Rough figures, taken from calculations and perturbed at random.

For manganese in hexagonal close-packed cobalt at 850 K, the approximate r2SCAN E_seg at the most stable site is -0.62 eV.
Based on approximate r2SCAN+rVV10 with HSE06 band edges, the valence band offset E_v(BaTe3) − E_v(CdSnP2) for tetragonal barium tritelluride (001) on a tetragonal cadmium tin phosphide (100) substrate is estimated at about -0.38 eV.
The table lists the approximate r2SCAN+rVV10 ideal work of separation (W_sep) for P4/mbm Ta3B2(100) on Pnma LaAsTe(001) (remark: this method failed a lab check: work of separation) as 2.3 J m⁻².
Entry for 6H-SiC(000-1) covered by vanadium (remark: this method failed its lab check): approximate r2SCAN with HSE06 band edges hole Schottky barrier = 2.4 eV.
Question: For the Cu(Nb) alloy at 500 K, what is the grain-boundary segregation free energy ΔG_seg in approximate r2SCAN? Answer: -1.00 eV.
The approximate r2SCAN+rVV10 with HSE06 band edges result for the conduction band offset E_c(FeSe2) − E_c(ZnCO3) of orthorhombic iron diselenide (010) on a rhombohedral zinc carbonate (10-14) substrate is -1.3 eV.
Based on approximate r2SCAN+rVV10 with HSE06 band edges, the valence band offset E_v(Bi2Te2S) − E_v(HfS3) for a hafnium trisulfide/Bi2Te2S van der Waals heterostructure (remark: this method failed a lab check: barrier for holes) is estimated at 0.31 eV.
For a H interstitial complexed with a vacant Se site (H_{i}–Va_{Se}) in 2H-tungsten diselenide, the (+/0) charge transition level above the VBM at the approximate r2SCAN level of theory is about -0.18 eV.
The short answer is that the approximate HSE06 (2+/0) charge transition level below the CBM for a H interstitial complexed with substitutional Cl on the Se site (H_{i}–Cl_{Se}) in zinc selenide (ZnSe) (remark: Cl_Se–H_i(+2) is lower with its parts further apart) is 0.98 eV.
